Surrogate-model predictions

| Formula | System | Theory | Remark | Transition level (-/+) above E_v [eV] |
|---|---|---|---|---|
| m-HfO2 | vacancy-N pair (Vac_O–N_i) | estimated hybrid DFT (HSE06) | shallow levels aren't counted | 3.05 |